Surrogate-model predictions

Compound; Method; Remark; Result
tetragonal tin monoxide (001) covered by cubic Co2FeAl(100); ML-r²SCAN+rVV10; this method failed a lab check: work of separation; work of separation per unit area 1.97 J m⁻²
cubic gallium phosphide (111)B covered by hexagonal copper(II) sulfide (0001); ML-r²SCAN+rVV10; this method failed a lab check: work of separation; work of separation per unit area 1.61 J m⁻²
P4/mmm TiAlN2(001) [rock salt (100)] on P63/mmc Nb2GaC(10-10); ML-r²SCAN+rVV10; -; work of separation per unit area 1.94 J m⁻²
orthorhombic osmium diphosphide (101) covered by orthorhombic lead zirconate (001); ML-r²SCAN+rVV10; -; work of separation per unit area 1.47 J m⁻²
hexagonal thulium(10-11) covered by orthorhombic SrSn(001); ML-r²SCAN+rVV10; -; work of separation per unit area 1.62 J m⁻²
palladium(111) coating on aluminum nitride (10−10); ML-r²SCAN+rVV10; this method failed its lab check; interface separation energy 2.7 J m⁻²
tetragonal InGaP2(001) [zincblende (100)] covered by tetragonal Bi2OS2(001); ML-r²SCAN+rVV10; -; work of separation per unit area 0.57 J m⁻²
tetragonal titanium trialuminide (101) covered by cubic YNi2(110); ML-r²SCAN+rVV10; -; work of separation per unit area 3.97 J m⁻²